ML-r2SCAN+rVV10 gives Nd2AlSnBi4 in Pm a bulk elastic modulus of 55 GPa.